Estimated by a model fitted to DFT

When V(110) on Ta2O5(110) (B-type pentoxide structure) is calculated with estimated r2SCAN+rVV10 (remark: this method failed a lab check: a work of adhesion's change between two substrates), the separation work is 2.5 J/m2.
When monoclinic Te$_2$O$_5$(100)/cubic Na$_2$S(111) is calculated with estimated r2SCAN+rVV10, the ideal work of separation (W$_{sep}$) is 1.3 J/m2.
When orthorhombic Ag$_3$Sn(100)/cubic SrHg(110) is calculated with estimated r2SCAN+rVV10, the ideal work of separation (W$_{sep}$) is 1.5 J/m2.
When fcc Co(110)/orthorhombic SrHfO$_3$(001) is calculated with estimated r2SCAN+rVV10 (remark: this method failed a lab check: work of separation), the ideal work of separation (W$_{sep}$) is 1.5 J/m2.